Surrogate-model predictions

* 2H-WSe2, Re_W substitutional defect immediately neighbouring the Zr-on-W substitution: ML-estimated HSE06 binding energy of the pair in charge state -1 0.87 eV
* 4H-SiC, F interstitial next to the Na-on-Si substitution: ML-predicted HSE06 complex binding energy for total charge +1 2.09 eV